Estimates, from a fitted model

Columns: ML-estimated formation energy [eV/atom]; ML-estimated Debye characteristic temperature [kelvin]; ML-estimated atomic volume [Å³/atom]; ML-estimated highest Γ-point phonon frequency [cm^-1]; ML-estimated incompressibility [GPa]
Li3NdPI9, -1.05 129 35 330 15
gold germanide AuGe2 [Pa-3], 0.02 228 19.1 210 100
KFe9O14, -1.75 534 11.1 730 170
AlRh4 intermetallic [P213], -0.39 385 13.8 300 240
Cu5.95Zn0.05Al5.4, -0.21 442 13.8 360 120
MgBF4, -3.35 483 11.5 1000 53
Mn5Sn3 intermetallic, -0.11 294 17.6 250 58
Yb2Ge2Se7, -1.05 190 26 290 41